Estimated by a model fitted to DFT

With surrogate HSE06, we obtain for substitutional Zn on the Ga site complexed with the Cl interstitial in β-Ga₂O₃ a pairing energy (Zn_Ga (q = 0) + Clᵢ (q = +1) ⇌ (Zn_Ga–Clᵢ) (q = +1), energy cost of separating the pair) of 0.62 eV. Calculations on the K interstitial complexed with the K interstitial in zinc-blende GaAs with estimated HSE06 yield a pairing energy (Kᵢ (q = +1) + Kᵢ (q = +1) + 2 e⁻ ⇌ (Kᵢ–Kᵢ) (q = 0), energy cost of separating the pair) of -0.18 eV. With ML-estimated HSE06, we obtain for substitutional B on the Si site complexed with substitutional N on the Ge site in zinc-blende SiGe (space group F4̄3m) (long-range-ordered alloy) a pairing energy (B_Si (q = -1) + N_Ge (q = +1) ⇌ (B_Si–N_Ge) (q = 0), energy cost of separating the pair) of 0.37 eV. Calculations on the Li interstitial complexed with the vanadium interstitial in diamond (C) with ML-HSE06 yield a pairing energy (Liᵢ (q = 0) + vanadiumᵢ (q = -1) ⇌ (Liᵢ–vanadiumᵢ) (q = -1), energy cost of separating the pair) of 2.95 eV. Calculations on substitutional Ga complexed with substitutional Ti in diamond-cubic Ge (space group Fd3̄m) with ML-HSE06 yield a pairing energy (Ga_Ge (q = -1) + Ti_Ge (q = 0) ⇌ (Ga_Ge–Ti_Ge) (q = -1), energy cost of separating the pair) of -0.02 eV. Calculations on substitutional Se on the O site complexed with the N interstitial in corundum (Al₂O₃) with surrogate HSE06 yield a pairing energy (Se_O (q = 0) + Nᵢ (q = -1) ⇌ (Se_O–Nᵢ) (q = -1), energy cost of separating the pair) of 0.03 eV. Calculations on substitutional Cl on the O site complexed with the Cu interstitial in cubic MgO (space group Fm3̄m) with ML-HSE06 yield a pairing energy (neutral pair from neutral constituents, energy cost of separating the pair) of 1.77 eV. With ML-estimated HSE06, we obtain for La on Ga's site next to Sn on Ga's site in wurtzite GaN (space group P63mc) a pairing energy (La_Ga (q = 0) + Sn_Ga (q = +1) ⇌ (La_Ga–Sn_Ga) (q = +1), energy cost of separating the pair) of 0 eV. With ML-predicted HSE06, we obtain for substitutional O on the N site complexed with substitutional Sc on the Si site in β-Si₃N₄ (space group P6₃/m) a pairing energy (Fermi energy at the conduction band edge, energy cost of separating the pair) of -1 eV. With estimated HSE06, we obtain for Cl on C's site next to Ti on Si's site in 4H-SiC (space group P63mc) a pairing energy (Fermi energy at mid-gap, energy cost of separating the pair) of 1.2 eV. Calculations on substitutional As on the Zn site complexed with substitutional Be on the Zn site in wurtzite ZnO with ML-estimated HSE06 yield a pairing energy (Fermi energy at the conduction band edge, energy cost of separating the pair) of 0.22 eV. Calculations on substitutional Cd on the Zr site complexed with an O interstitial in monoclinic ZrO₂ (space group P2₁/c) with surrogate HSE06 yield a pairing energy (Cd_Zr (q = 0) + Oᵢ (q = +2) ⇌ (Cd_Zr–Oᵢ) (q = +2), energy cost of separating the pair) of 0.92 eV.